Estimated by a model fitted to DFT

crystal; theory; remark; result
P6/mmm VB2(10-12) on F-43m YPtSb(100); estimated r²SCAN+rVV10; this method failed a lab check: work of separation; ideal work of separation (W_sep) 2.57 J m⁻²
Si2N2O (010)–Pb (001) interface; estimated r²SCAN+rVV10; this method failed its lab check; separation work 0.8 J m⁻²